Approximate values from a learned model for materials that may not exist:

| Formula | Space group | Case | Functional | Remark | Result |
|---|---|---|---|---|---|
| Te(10-10)/ZnO(0001)A junction | - | - | ML-r²SCAN+rVV10 | this method failed a lab check | work of separation 0.8 J/m² |
| monolayer GaSe on Pd(111) | - | - | ML-r²SCAN+rVV10 with HSE06 band edges | this method failed a lab check | electron barrier 1.2 eV |
| HgCd2O3 | R-3m | Ru on O's site | an ML model of the study of a defect (r²SCAN, against HSE06's band edges) | further charges may be stable | defect's formation energy in mid-gap, under the growth that favours it 4.4 eV |
| orthorhombic YCB4 | Pbam | (041) slab | an ML model of the study of adsorption in HSE06 (starting from r²SCAN's structures) | - | adsorption energy of O by HSE06 -2.0 eV |
| tetragonal Hf2Nb3FeBi4As | P4/nmm | - | ML-DFT (r2SCAN) | - | energy of formation -0.3 eV per atom |
| monoclinic PbTeO3 | P2_1/m | - | ML-r²SCAN+rVV10 | - | predicted band gap 2.7 eV |
| SrMg5Sn3 | Cmcm | - | ML-DFT (r2SCAN) | - | predicted band gap 0.0 eV |
| trigonal MgTaAsO6 | P-3m1 | evaluated at temperature T = 300 K | ML-r²SCAN+U | - | isotopically pure lattice thermal conductivity 7 W/(m K) |
| Mg-terminated KMgF3(001)–Au(111) interface | - | - | ML-r²SCAN+rVV10 | this method failed a lab check | work of separation 0.5 J/m² |
| TiSi on amorphous SiO2 | - | - | ML-DFT (r2SCAN) | a learned potential made the glass; this method failed a lab check | effective work function 4.0 eV |
| non-crystalline Hf17.7Zr9.7Si6O66.7 | - | - | ML-r²SCAN with HSE06's shift | a learned potential made the glass; this method failed a lab check | predicted Tauc gap 5.4 eV |
| triclinic GdY17Ga6O36 | P1 | N_O | ML-r²SCAN with HSE06 band edges | further charges may be stable | transition level above valence band (0/-1) 2.3 eV |
| hexagonal TiFeC2 | P6_3/mmc | (11-23) slab | an ML model of the study of adsorption in HSE06+D4 (starting from r²SCAN's structures) | - | adsorption energy of CO by HSE06+D4 -1.9 eV |
| Cr2AlC(0001) contact on AgAlTe2(101), lattice match 2 | - | - | ML-r²SCAN+rVV10 with HSE06 band edges | this method failed a lab check | electron barrier 1.1 eV |
| PtTe2(0001) contact on AlN(11-20) | - | - | ML-r²SCAN+rVV10 with HSE06 band edges | this method failed a lab check | electron barrier 3.5 eV |
| Y2Mg3H12 | P1 | - | ML-hybrid DFT (HSE06) | - | predicted band gap 3.1 eV |
| Ni4B3 on top of ZnO(10-10) | - | - | ML-DFT (r2SCAN) | - | interface energy 1.4 J/m² |
| FeCo(110) contact on Sr2Sn(101) | - | - | ML-r²SCAN+rVV10 with HSE06 band edges | this method failed a lab check | electron barrier 0.1 eV |
| tetragonal NbPt2Au | P4/mmm | (100) slab | ML-DFT (r2SCAN) | - | surface energy 1.9 J/m² |
| tetragonal Ir2Cr2O7 | P4_32_12 | evaluated at temperature T = 300 K | ML-r²SCAN+U | - | isotopically pure lattice thermal conductivity 21 W/(m K) |
| triclinic Pb2V3O9 | P1 | - | ML-hybrid DFT (HSE06) | - | predicted band gap 3.0 eV |
| non-crystalline Bi23.2Ta12O64.8 | - | - | ML-DFT (r2SCAN) | a learned potential made the glass | static dielectric constant 27 |
| tetragonal RhAuCd2 | P4/mmm | (001) slab | an ML model of the study of adsorption in HSE06 (starting from r²SCAN's structures) | - | adsorption energy of H by HSE06 -0.1 eV |
| monoclinic Co3S4 | C2/m | - | ML-DFT (r2SCAN) | - | mean linear thermal expansion at 300 K 11 ppm/K |
| NiAl(110)–single-layer phosphorene interface | - | - | ML-r²SCAN+rVV10 | - | unrelaxed work of separation 1.5 J/m² |
| R-3m TlBiTe2(0001) on Fm-3m CaF2(111) | - | - | ML-r²SCAN+rVV10 with HSE06 band edges | - | valence offset (film less substrate) 5.5 eV |
| Y on top of AlGaAs2(001) | - | - | ML-DFT (r2SCAN) | - | interface energy -3.1 J/m² |
| amorphous tungsten-zinc (78 at.% W and 22 at.% Zn) | - | - | ML-DFT (r2SCAN) | a learned potential made the glass | formation energy 0.4 eV/atom |
| orthorhombic Ga3Co4Ni3BRu2 | Cmmm | - | ML-DFT (r2SCAN) | - | shear modulus 89 GPa |
| tetragonal Mo2Co3 | I4/mmm | (001) slab | ML-DFT (r2SCAN) | - | adsorption energy of O by r2SCAN -1.0 eV |
| tetragonal YCu6Si2 | I4/mmm | - | ML-DFT (r2SCAN) | - | shear modulus 60 GPa |
| orthorhombic RbKCu2Cl4 | I222 | - | ML-HSEsol | - | static permittivity 5.9 |